All results below come from a machine-learned surrogate that estimates what the named method would give; none is a calculation or measurement. Some random noise has been added.

The pair binding energy (energy of the isolated neutral defects minus that of the neutral pair) that ML-predicted HSE06 assigns to the Ge_Ga substitutional defect next to an interstitial Li atom in GaAs is 0.0 eV.
ML-predicted r2SCAN puts the segregation energy for substitutional S sitting between the V3Pt film and the Ge(111) surface (remark: an idealized interface) at -2.0 eV.
The interstitial-to-cluster binding energy obtained with ML-predicted HSE06 for an extra Ti atom between lattice sites bound to the Ga2V cluster in silicon (remark: all defects neutral) is 2.0 eV.
The entry for a pair of adjacent defects in SiGe comprising substitutional Pd on the Si site and substitutional Sb on the Si site records the ML-predicted HSE06 neutral complex binding energy as about 1.26 eV.
Based on ML-predicted r2SCAN+rVV10, the relaxed separation work for a layer of Ag(001) on a substrate of corundum-type In2O3(0001) with Si impurities at 2.5e14 cm⁻² sandwiched between them (remark: this method failed a lab check: a work of adhesion's change between two substrates) is estimated at about 1.54 J/m².
The ML-predicted r2SCAN+rVV10 relaxed work of separation for ε-TaN-type TaN(10-11) covered first with Cr at a coverage of 0.83 ML and then with Sn(100) (remark: this method has passed no lab check, and failed one on pairs that react) is 3.2 J/m².
Method: ML-predicted HSE06; property: defect binding energy (pair and separate parts all uncharged, positive means bound); structure: the 1NN complex of an interstitial Nb atom with the P_Cu substitutional defect in cuprite Cu2O; value: 2.0 eV.
Applied to Ag(111) bonded to Ta3N5(110) (pseudobrookite structure) with S at 11.6 atoms per nm² in between (remark: this method failed its lab check), ML-predicted r2SCAN+rVV10 gives the film-substrate work of separation (including relaxation, with the impurity remaining on the surface where it is more stable) as about 0.7 J/m2.
ML-predicted HSE06 puts the binding energy (separated minus paired, all defects neutral) for the nearest-neighbour configuration of the P_Si substitutional defect and a single Na atom replacing Ge in SiGe, ordered as zinc blende (the real alloy is random) at about 2.0 eV.
